Rough figures, taken from calculations and perturbed at random.

The approximate DFT-HSE06 number for the migration barrier (along [0 0 1]) of Cr<sub>i</sub> migration in α-quartz GeO<sub>2</sub> (q=+2, unpaired electrons: 4) is about 0.32 eV.
[approximate DFT-r2SCAN] The segregation energy (from the interior of GaAs) for Cu in an interfacial interstitial site of the GaAs/Ge(001) heterostructure (1.55×10¹⁴ cm⁻²) (remark: another sort of site lies lower) is -0.33 eV.
We consider O on P's site next to Si on In's site in zinc-blende InP (F-43m), for which the approximate DFT-HSE06 binding energy (positive if they attract) (between neutral defects) is 1.00 eV.
The approximate DFT-r2SCAN number for the transition level above valence band (+6/+5) of the (S<sub>O</sub> + F<sub>i</sub>) complex in m-HfO<sub>2</sub> (remark: S_O–F_i(+6) can rearrange into a lower defect; S_O–F_i(+6) may not be converged; S_O–F_i(+5) can rearrange into a lower defect; the host may rearrange around S_O–F_i(+5); S_O–F_i(+5) may not be converged; S_O–F_i can rearrange into a lower defect) is -0.2 eV.
Note on LiNbO<sub>3</sub>(11-20) covered by ZnPtF<sub>6</sub>(11-20): conduction offset (film less substrate) with approximate r2SCAN+rVV10 with HSE06 band edges is about -1.3 eV.
The approximate DFT-r2SCAN value of the partition energy (inside AlAs less inside GaAs) for the AlAs/GaAs(001) heterostructure with an interfacial As atom replaced by Bi (1.56×10¹⁴ cm⁻²) is 0.4 eV.
Checked the approximate r2SCAN (VASP, relaxed) shift of the electron barrier for Sn for Si in plane 2 (site 4, with 3 Ti and 3 Si as neighbours) at a contact of amorphous Ti0.50Si0.50 on Si, sample 16 and got about -0.09 eV.
For a system consisting of the Ge/In<sub>0.125</sub>Ga<sub>0.875</sub>As<sub>0.5625</sub>P<sub>0.4375</sub> heterojunction on AlAs<sub>0.875</sub>P<sub>0.125</sub>(110), the approximate HSE06 with spin–orbit coupling hole barrier from the first layer into the second is 0.65 eV.
Our approximate r2SCAN+rVV10 with HSE06 band edges estimate of the conduction offset (film less substrate) for La<sub>2</sub>Pd<sub>2</sub>O<sub>5</sub>(100) covered by MoSe<sub>2</sub>(0001) is about -1.31 eV.
The approximate dielectric-dependent hybrid with spin–orbit coupling functional places the hole barrier from the first layer into the second for the YLuO<sub>3</sub>/KNbO<sub>3</sub> heterojunction on KNb<sub>0.75</sub>Sb<sub>0.25</sub>O<sub>3</sub>(001) at 0.19 eV.
For the Σ5(100) twist GB of Cu with its tight lattice site vacant, we find the approximate LDA (VASP, on a learned potential's structure) segregation energy per defect to be about 0.1 eV.
Based on approximate r2SCAN+rVV10, the work of separation for F-43m LiZnN(110) on F-43m CdSe(110) is estimated at about 0.47 J/m².
In approximate DFT-HSE06, the binding energy (positive if they attract) (between neutral defects) associated with the (Ta<sub>Hf</sub> + Zr<sub>Hf</sub>) complex in monoclinic HfO<sub>2</sub> is 0.40 eV.
The approximate PBE0 value of the binding energy (positive if they attract) (F_O(0) + Zr_Y(+1) → F_O–Zr_Y(+1)) for the (F<sub>O</sub> + Zr<sub>Y</sub>) complex in cubic Y<sub>2</sub>O<sub>3</sub> (Ia-3) is about 0.29 eV.
Approximate DFT-HSE06 | the (Sb<sub>Ge</sub> + V<sub>Ge</sub>) complex in diamond-cubic Ge | transition level above valence band (-2/-3) | 1.0 eV
